Estimates, from a fitted model

compound | ML-estimated refractive index
In3Fe5SiO14 | 2.2
Rb2Ni2(SO4)3 | 1.6
IrF4 (I-43m) | 1.9
MgSnAs2 | 3.2
La1.4Sr1.2Ca0.08Co0.32Mn2O7 | 2.2
Zn0.6Ca0.4Se | 2.4
TbGd2BrO4 | 2.0
Na4Al3Ge3HO12 | 1.6
Be3Al2Hf6S18 | 2.7
Rb2HSmAl2S6 | 2.0
K6Se2ClO8F | 1.5
F2 | 1.4
Ba3Fe2Ge3O12 | 1.8
ZrLiF5 | 1.4
Ge0.97Bi0.03O2 | 1.9
Sr(ClO3)2 | 1.6
Co(BF4)F | 1.4
SbSI3F6 | 1.9
EuCeI4 | 2.1
SrH2CBrO3 | 1.7
tetragonal BiOCl0.17Br0.83 (No. 129) | 2.4
Li3TaPCO7 | 1.7
BaTi4(AsO4)6 | 1.9
CaPdCl4 | 1.8
tetragonal Ba0.4Ca0.6WO4 (No. 88) | 1.9
As4PbS5O21 | 1.8
Sr3Al2H12S12 | 1.9
Na1.84Ag0.16CrCoF7 | 1.5
Na2CaCr2O8 | 1.9
cubic Cs0.8Li0.2F (No. 225) | 1.5
orthorhombic Rb2InMnF7 (No. 74) | 1.4
CuGa0.93In0.07O2 | 2.3